Properties predicted by machine learning for known or invented materials

ML-r²SCAN gives Zr2TiAl3 (P4/mmm) a rms Fermi velocity of 4.2 ×10⁵ m/s. ML-r²SCAN predicts that KAg₂O₆ (P3̄1m, no. 162) has a rms Fermi velocity of 1.4 ×10⁵ m/s. ML-r²SCAN predicts that Ni₂PtCu (I4̄m2, no. 119) has a rms Fermi velocity of 4.2 ×10⁵ m/s. ML-r²SCAN gives CrTe5 (P2/m) a rms Fermi velocity of 5.5 ×10⁵ m/s. ML-r²SCAN predicts that Hf₂Ni₃Sn₂ (R3m, no. 160) has a rms Fermi velocity of 3.1 ×10⁵ m/s. ML-r²SCAN gives Ca6Cu2Zn (Immm) a rms Fermi velocity of 3.2 ×10⁵ m/s. ML-r²SCAN predicts that Ca2Ni3Ge2 (Pmma) has a rms Fermi velocity of 3.1 ×10⁵ m/s. ML-r²SCAN predicts that Y₈Mn₃Cu₅Pd₄₃ (C2/m, no. 12) has a rms Fermi velocity of 2.8 ×10⁵ m/s.